# Estimates from a network trained on simulations for real and hypothetical materials (not simulated directly)

With ML-r2SCAN, we obtain for La2Pd4Ga3Ni in C2221 an imaginary part of the interband dielectric function at 1.5 eV of 19.8.
Calculations on Pd7AuY2 in P4mm, no. 99 with ML-r2SCAN yield an imaginary part of the interband dielectric function at 1.5 eV of 22.3.
With ML-r2SCAN, we obtain for Ga2NiLa6 in Pca21, no. 29 an imaginary part of the interband dielectric function at 1.5 eV of 31.9.
With ML-r2SCAN, we obtain for Ba2In2SiGePd4 in P4/nmm, no. 129 an imaginary part of the interband dielectric function at 1.5 eV of 18.0.
With ML-r2SCAN, we obtain for Mg3Ag12Zn in P4/mmm an imaginary part of the interband dielectric function at 1.5 eV of 1.34.
Calculations on Sr4Ca2Sb3Ir3N3 in P-1, no. 2 with ML-r2SCAN+rVV10 yield an imaginary part of the interband dielectric function at 1.5 eV of 10.1.
Calculations on La2Sc6SeS3 in C2/m, no. 12 with ML-r2SCAN yield an imaginary part of the interband dielectric function at 1.5 eV of 17.6.
With ML-r2SCAN+rVV10, we obtain for Ba2AlPd in R3m an imaginary part of the interband dielectric function at 1.5 eV of 16.8.
With ML-r2SCAN, we obtain for GaDy2Ge in Amm2, no. 38 an imaginary part of the interband dielectric function at 1.5 eV of 13.0.
With ML-r2SCAN, we obtain for Co3In2Sc3Ge5 in C2, no. 5 an imaginary part of the interband dielectric function at 1.5 eV of 25.3.
Calculations on Bi3Au2Ba3 in Cmcm, no. 63 with ML-r2SCAN+rVV10 yield an imaginary part of the interband dielectric function at 1.5 eV of 12.7.
Calculations on U15Al4Ga6Ge9C6 in I4cm with ML-r2SCAN yield an imaginary part of the interband dielectric function at 1.5 eV of 26.4.
Calculations on RhPd2Sr2 in Fdd2, no. 43 with ML-r2SCAN yield an imaginary part of the interband dielectric function at 1.5 eV of 19.7.
Calculations on Au6Cu5Pd in Cmmm, no. 65 with ML-r2SCAN yield an imaginary part of the interband dielectric function at 1.5 eV of 7.1.
Calculations on TiTa3Mo2 in P4/mmm with ML-r2SCAN yield an imaginary part of the interband dielectric function at 1.5 eV of 23.4.
With ML-r2SCAN, we obtain for GeRhAl4 in Pmma, no. 51 an imaginary part of the interband dielectric function at 1.5 eV of 24.9.